Machine-learning estimates, not calculations

ML-r2SCAN+rVV10 gives Im$\bar{3}$m Fe(110) grown on Cmcm KCuO$_{2}$(010) (remark: this method failed a lab check: work of separation) a separation work of 0.36 J m⁻².
ML-r2SCAN+rVV10 gives Im$\bar{3}$m Nb(111) grown on Pm$\bar{3}$m PrMg(111) a separation work of 2.72 J m⁻².
ML-r2SCAN+rVV10 predicts that P4/mmm CuAu(110) grown on P4/mbm YB$_{4}$(100) has a separation work of 2.72 J m⁻².
ML-r2SCAN+rVV10 gives B-terminated ReB$_{2}$(0001) covered by Cu(001) (remark: this method has passed no lab check, and failed one on pairs that react) an ideal work of separation (W$_{sep}$) of 2.94 J m⁻².
ML-r2SCAN+rVV10 gives Pnma Pt$_{2}$Ge$_{3}$(100) grown on P6$_{3}$/mmc PtSn(10$\bar{1}$1) a separation work of 2.68 J m⁻².
ML-r2SCAN+rVV10 gives I$\bar{4}$2d CuInS$_{2}$(110) grown on R$\bar{3}$m Sr$_{3}$V$_{2}$O$_{8}$(01$\bar{1}$2) a separation work of 1 J m⁻².
ML-r2SCAN+rVV10 predicts that R$\bar{3}$ BiI$_{3}$(0001) grown on Cmcm BaCu$_{4}$S$_{3}$(010) has a separation work of 0.33 J m⁻².
ML-r2SCAN+rVV10 gives Pm$\bar{3}$m TmIn$_{3}$(100) grown on P4$_{2}$/mnm V$_{8}$N(100) a separation work of 3.44 J m⁻².
ML-r2SCAN+rVV10 gives Pm-3m MgPd(110) on Pnma PtGe(101) a separation work of 2.46 J m⁻².
ML-r2SCAN+rVV10 predicts that Fm-3m LaH2(111) on I4/m Nb5Se4(100) has a separation work of 1.14 J m⁻².
ML-r2SCAN+rVV10 gives P42/mnm MoO2(101) on R-3m Sr3V2O8(01-12) (remark: this method failed a lab check: work of separation) a separation work of 1.16 J m⁻².
ML-r2SCAN+rVV10 predicts that C2/m TaSb$_{2}$(10$\bar{1}$) grown on Fm$\bar{3}$m Pt(100) has a separation work of 2.92 J m⁻².
ML-r2SCAN+rVV10 gives P6$_{3}$/mmc Pt$_{2}$B(0001) grown on I$\bar{4}$2d CuInSe$_{2}$(103) (remark: this method failed a lab check: work of separation) a separation work of 1.98 J m⁻².
ML-r2SCAN+rVV10 gives R-3m LaCuO2(01-12) on Fm-3m HgF2(100) a separation work of 1.52 J m⁻².
ML-r2SCAN+rVV10 gives P4/mmm CoPt(100) grown on P$\bar{4}$m2 Ga$_{2}$AsP(100) [zincblende (110)] (remark: this method failed a lab check: work of separation) a separation work of 2.67 J m⁻².
ML-r2SCAN+rVV10 gives Fm$\bar{3}$m HoS(100) grown on P6$_{3}$/mmc Ru(0001) a separation work of 2.51 J m⁻².
ML-r2SCAN+rVV10 gives Pnma Pd$_{3}$B(110) grown on P6$_{3}$/mmc Os(10$\bar{1}$1) a separation work of 4.64 J m⁻².
ML-r2SCAN+rVV10 gives P6$_{3}$/mmc Zr(0001) grown on Pm$\bar{3}$m ScAl$_{3}$(111) a separation work of 3.15 J m⁻².
ML-r2SCAN+rVV10 gives W-terminated W$_{2}$B(001) covered by Cr(110) (remark: this method has passed no lab check, and failed one on pairs that react) an ideal work of separation (W$_{sep}$) of 5.58 J m⁻².
ML-r2SCAN+rVV10 predicts that R$\bar{3}$m NaLuS$_{2}$(0001) grown on C2/m Lu$_{2}$Si$_{2}$O$_{7}$(110) has a separation work of 0.58 J m⁻².
ML-r2SCAN+rVV10 gives R-3m MgAl2Se4(0001) on F-43m AlP(111)A a separation work of 0.32 J m⁻².
ML-r2SCAN+rVV10 predicts that P6/mmm ThNi$_{2}$(0001) grown on P6$_{3}$/mmc Ti(0001) has a separation work of 4.78 J m⁻².
ML-r2SCAN+rVV10 predicts that P6/mmm YSi$_{2}$(11$\bar{2}$0) grown on I$\bar{4}$2d CdSnP$_{2}$(110) (remark: this method failed a lab check: work of separation) has a separation work of 0.93 J m⁻².
ML-r2SCAN+rVV10 gives Fddd RuGa$_{2}$(001) grown on Fm$\bar{3}$m LiI(110) a separation work of 0.9 J m⁻².
ML-r2SCAN+rVV10 predicts that I4/mcm Fe$_{2}$B(101) grown on Cmcm TiSi$_{2}$(001) has a separation work of 3.69 J m⁻².
ML-r2SCAN+rVV10 predicts that P$\bar{6}$2m Pt$_{2}$Ge(10$\bar{1}$1) grown on P4$_{1}$2$_{1}$2 SiO$_{2}$(100) (remark: this method failed a lab check: work of separation) has a separation work of 1.99 J m⁻².
ML-r2SCAN+rVV10 predicts that Pm$\bar{3}$m CsPbBr$_{3}$(100) grown on Fm$\bar{3}$m Mg$_{2}$Sn(111) has a separation work of 0.68 J m⁻².
ML-r2SCAN+rVV10 predicts that Fm$\bar{3}$m PbSe(110) grown on Fd$\bar{3}$m MgSc$_{2}$S$_{4}$(110) has a separation work of 0.63 J m⁻².
ML-r2SCAN+rVV10 predicts that Pnma Ir2Si(010) on P63mc MgTe(11-20) (remark: this method failed a lab check: work of separation) has a separation work of 1.38 J m⁻².
ML-r2SCAN+rVV10 predicts that P6$_{3}$/mmc Pm(0001) grown on Pm$\bar{3}$m ThTe(110) has a separation work of 1.89 J m⁻².
ML-r2SCAN+rVV10 predicts that Pm-3m BaMoO3(110) on I4/m Ba2CaWO6(110) (remark: this method failed a lab check: work of separation) has a separation work of 0.97 J m⁻².
ML-r2SCAN+rVV10 predicts that Pm$\bar{3}$m TbZn(100) grown on P6$_{3}$/mmc V$_{2}$AlC(0001) has a separation work of 3.9 J m⁻².